Surrogate-model predictions for materials that may not exist.

- Na(110) [Im-3m]/ScNiBi(110) [F-43m] interface: ML-r2SCAN+rVV10 (remark: this method failed a lab check) interface separation energy 1.0 J m-2
- AlSiZrON glass (17.1 at.% Al, 13.7 at.% Si, 6.3 at.% Zr, 57.2 at.% O and 5.7 at.% N): ML-r2SCAN+rVV10 (remark: a learned potential made the glass) per-atom formation energy -3.0 eV atom⁻¹
- Ni(001)/Sr-terminated cubic perovskite-type SrMoO3(001) stack: ML-r2SCAN+rVV10 (remark: this method failed a lab check) work of interfacial separation per unit area 1.6 J m-2
- Hf [P63/mmc], dilute Mo solute: ML-DFT (r2SCAN) solution energy relative to the elemental solute 1.2 eV
- trigonal MgB2C2N2 [P-3m1, no. 164]: ML-hybrid DFT (HSE06) predicted band gap 2.7 eV
- S-Sn-W-P glass (28 at.% Sn, 27 at.% W and 13 at.% P, balance S): ML-r2SCAN+rVV10 (remark: a learned potential made the glass) E 58 GPa
- Se-Ge-Sb-Ga glass (23 at.% Ge, 8 at.% Sb and 8 at.% Ga, balance Se): ML-hybrid DFT (HSE06) (remark: a learned potential made the glass) predicted Eg (without band tails) 2.2 eV
- tetragonal ScCuAl3 [I4mm, no. 107], neutral copper vacancy defect (VCu), Cu-rich: ML-DFT (r2SCAN) ΔEf 1.3 eV
- Fe(110)/SiC(110) (zinc blende type) stack: ML-r2SCAN+rVV10 with HSE06 band edges Ec − EF at the interface 0.5 eV
- β-Al0.75In0.25GaO3/β-Al0.5In0.25Ga1.25O3 on β-Ga2O3(010): an ML model of a dielectric-dependent hybrid + SOC (remark: this method failed a lab check) conduction band step from the first layer to the second layer -0.3 eV
- triclinic Zr3O7 [P-1, no. 2]: ML-DFT (r2SCAN) E_f -3.3 eV atom⁻¹
- NbIr3(100) [Pm-3m]/ZnSnF6(01-12) [R-3] interface: ML-r2SCAN+rVV10 (remark: this method failed a lab check) interface separation energy 1.5 J m-2
- orthorhombic P [Cmce, no. 64], dilute Ga solute: ML-r2SCAN+rVV10 solution energy relative to the elemental solute 0.5 eV
- AlON glass (42.7 at.% Al, 43.5 at.% O and 13.7 at.% N): ML-DFT (r2SCAN) (remark: a learned potential made the glass) ΔE_form -2.6 eV atom⁻¹
- Mn5Te12Pt15S8 [P21/c]: ML-r2SCAN+rVV10 predicted band gap 0.0 eV
- C2/m TaTe2(20-1) on Fm-3m SrO(100), fit 2: ML-r2SCAN+rVV10 with HSE06 band edges (remark: this method failed a lab check) Ec − EF at the interface 3.9 eV